formula  symmetry  case  functional  remark  result
CoZn4(001)  #87  -  ML-r2SCAN  -  surface energy 1.26 J/m²
La3IrIn  #69  -  ML-r2SCAN  -  free-carrier plasma frequency 2.59 eV
CdSnF6  #148  at 300 kelvin  ML-r2SCAN  -  lattice contribution to thermal conductivity in the isotopically pure limit 2.19 W/m·K
SrCa(CO3)2  #26  Sr interstitial  ML-HSE06  further charges may be stable  charge-state transition level (+/0) referenced to the VBM 4.76 eV
In2As  #164  -  ML-r2SCAN+rVV10  -  free-carrier plasma frequency 5.96 eV
Tl(10-10)/monolayer MoSSe (Se side down) junction  -  -  ML-r2SCAN+rVV10 with HSE06 band edges  this method failed a lab check  n-type Schottky barrier height 0.49 eV
Ca2CuAl2  Immm  -  ML-r2SCAN  -  bulk modulus K 50.5 GPa
In3AlAs4  #215  C incorporated on the As sublattice  ML-HSE06  further charges may be stable  charge-state transition level (0/-) referenced to the VBM 0.04 eV
Mg16MnV7O32  #12  -  ML-r2SCAN  -  ΔEf -2.84 eV/atom
a-SiO2–PbO (93 mol% SiO2, 7 mol% PbO)  -  -  ML-r2SCAN+rVV10  a learned potential made the glass  modulus of elasticity in tension 61 GPa
Sr2CaUO6  P21/c  -  ML-r2SCAN+rVV10, without spin-orbit coupling, averaged at 300 K, over all directions  -  average effective mass of holes 3.9 m₀
RuO2(110)/monolayer PtS2 junction  -  -  ML-r2SCAN+rVV10 with HSE06 band edges  this method failed a lab check  n-type Schottky barrier height 1.32 eV